All values below are estimates from a machine-learned model of what the named method would give, not calculations or measurements. Some random noise has been added.

ML-predicted HSE06 binding energy (positive if they attract) (between neutral defects) for a complex of As substituting for O and C at an interstitial site ($\mathrm{As_{O}}$–$\mathrm{C_{i}}$) in alpha-quartz SiO$_{2}$ (P3$_{2}$21): about 2.7 eV.
The ML-predicted r2SCAN result for the best-site segregation energy (interface minus semiconductor interior) of substitutional Sb on the Si site at the interface of SiGe(001) with an overlayer of a-Y<sub>2</sub>O<sub>3</sub> (remark: an idealized interface; a learned potential made the glass) is about -0.6 eV.
Question: For the Ti interstitial bound to the Te4V complex in diamond cubic elemental silicon (#227) (remark: all defects neutral), what is the stepwise interstitial binding energy in ML-predicted HSE06? Answer: 0.04 eV.
ML-predicted HSE06 | the $\mathrm{Cr_{Ge}}$–$\mathrm{Br_{Ge}}$ center in α-Ge | E$_b$ (positive = bound) for neutral pair from neutral constituents | 1.50 eV
This section concerns α-Ge containing interstitial Ru attached to a vacancy with four Se on neighbouring lattice sites, whose interstitial binding energy (relative to the existing neutral cluster and a distant neutral interstitial, positive if bound) in ML-predicted HSE06 is 1.6 eV.
Next is the Y(Ce)-Te(O) complex in ceria (cerium(IV) oxide) (Fm3̄m), where ML-predicted HSE06 puts the binding energy (neutral defects, positive means attraction) at about 0.8 eV.
At the ML-predicted HSE06 level, the stepwise interstitial binding energy for a single Zn interstitial attached to the vacancy-centred P4V cluster in Ge (remark: all defects neutral) is 4.1 eV.
The ML-predicted r2SCAN+rVV10 number for the relaxed interfacial work of separation of the Ag(111)/Ni<sub>2</sub>Si(210) boundary decorated with 11.3 atoms/nm² of F (remark: this method has passed no lab check, and failed one on pairs that react) is about 0.9 J/m².
The ML-predicted HSE06 data give the binding energy E_b (positive means attraction) for neutral defects for Ge on Zn's site next to interstitial O in zinc-blende ZnS (F-43m) as about 3.9 eV.
The minimum segregation energy (interface minus semiconductor interior, at the most favourable site) for one S atom in an interstitial position at the YGa/Si(111) interface (remark: an idealized interface), according to ML-predicted r2SCAN, is about -5.19 eV.
ML-predicted HSE06 | interstitial C attached to the SV cluster in α-germanium (remark: all defects neutral) | stepwise interstitial binding energy | about 3.6 eV
For the CuZn(110)/Ni<sub>2</sub>Si(210) interface after the addition of Mn impurities at 1.2e15 cm⁻² (remark: not checked against measurements), the ML-predicted r2SCAN work of separation after relaxation is 3.0 J/m².
The table lists the ML-predicted HSE06 cluster binding energy (isolated neutral vacancy and dopants minus the neutral cluster) for a vacancy decorated with two As and one Ga on adjacent substitutional sites in Ge as 3.4 eV.
Based on ML-predicted HSE06, the total binding energy (fully separated minus clustered, neutral charge states throughout) for a complex of one vacancy and one S and one Sb on adjoining lattice sites in Si is estimated at 4.4 eV.
Checked the ML-predicted HSE06 binding energy of the complex (energy released on pairing) for neutral pair from neutral constituents for a defect pair of Sc at an interstitial site and Ta at the Si position in zinc-blende SiGe (ordered alloy) and got 2.30 eV.
